Compound, Method, Remark, Conduction band step from the first layer to the second layer [eV]
GaAs/InxAl1−xP (x = 0.0625) heterostructure grown on GaAs0.25P0.75(001), ML-HSE06 + SOC, this method failed a lab check, -0.5